# ML estimates

[ML-r2SCAN and r2SCAN+rVV10] CsKPdTe2 (Imm2, orthorhombic): ionic permittivity = 2.8
[ML-hybrid DFT (HSE06)] Tl2MgNb4O8 (R-3m, rhombohedral): density = 7.8 g/cm³
[ML-r2SCAN, against HSE06's band edges] K3SbO (P1, triclinic), F_i: defect's deepest level, from the nearer band edge = 0.6 eV
[ML-DFT (r2SCAN)] LiCd2GaTe4 (1 0 0) (P-1, triclinic), from the bulk band edges: electron affinity = 3.9 eV
[ML-DFT (r2SCAN)] Sc5SiN5 (C2/m, monoclinic): sunlight absorbed by an opaque piece = 62 %
[ML-DFT (r2SCAN)] Y2Co6Al (Fmm2, orthorhombic): resistivity times mean free path along best axis = 18 ×10⁻¹⁶ Ω m²
[ML-DFT (r2SCAN)] YNb3(PO4)6 (R3, rhombohedral): hole mass (along c) = 13 m_e
[ML-DFT (r2SCAN)] LiYSnWO6 (I4mm, tetragonal): strongest infrared line = 403 cm-1
[ML-DFT (r2SCAN)] Sr2TiNi4Ga2 (C2/m, monoclinic): interband ε2 (5 eV) = 4.7
[ML-r2SCAN+rVV10, against HSE06's band edges] Al3Ga3Sb2Br2 (Pnnm), interstitial H: defect's deepest level, from the nearer band edge = 0.6 eV
[ML-r2SCAN+rVV10 with HSE06 band edges] hexagonal Si3N4(10-10) on a rhombohedral LaAlO3(01-12) substrate: conduction offset (film less substrate) = 1.6 eV
[ML-DFT (r2SCAN)] MgSO4 (P2/c, monoclinic): electron polaron binding = 180 meV
[ML-r2SCAN + SOC] C5H5ClCuN2O3 (C2/c, monoclinic): conduction spin splitting = 0 meV
[ML-DFT (r2SCAN)] Cu7Ta2Nb3VO18 (C2/m, monoclinic): elastic constant (C44) = 30 GPa
[ML-r2SCAN and r2SCAN+rVV10] ZrTeMoO8 (P3m1): reflectance below the gap = 0.10
[ML-DFT (r2SCAN)] AlBiSiO5 (Pbca): predicted least direct gap with spin-orbit coupling = 3.6 eV
[ML-r2SCAN+U shifted to the HSE06 gap] Ca2Mg3Cr10Cu5O40 (C2/m, monoclinic): refractive index at 589 nm = 2.1
[ML-DFT (r2SCAN)] ZrTiV3AgO12 (P1, triclinic): distance to the next conduction band = 0.1 eV
[ML-DFT (r2SCAN)] Sc5TlGa2 (I4/mcm, tetragonal): permittivity at 633 nm (ε1) = -4
[ML-r2SCAN + SOC] MgTe2O5 (Pbcn, orthorhombic): valence spin splitting coefficient α = 0.000 eV Å
[ML-DFT (r2SCAN)] Mg7Ge2NbN9 (P21/m, monoclinic): hole density of states mass = 2.2 m_e
[ML-DFT (r2SCAN)] Mn6Al5Ge (Immm, orthorhombic): bulk over shear modulus = 1.3
[ML-DFT (r2SCAN)] Ra3HfO5 (I4/mcm, tetragonal): strongest infrared line = 438 cm-1
[ML-DFT (r2SCAN)] CaSb2C2 (I4/mmm): reflectance (650 nm) = 43 %